Output of a DFT surrogate for known or invented materials (not calculations).

[ML-r²SCAN] Mg2TeS (I-42d), (102) surface, from the bulk band edges: E_vac − E_VBM = 6.20 eV